| Formula | Space group | Functional | Optical reflectivity R at 550 nm [%] |
|---|---|---|---|
| Mg3Pd20P6 | Fm-3m | ML-r²SCAN | 50.7 |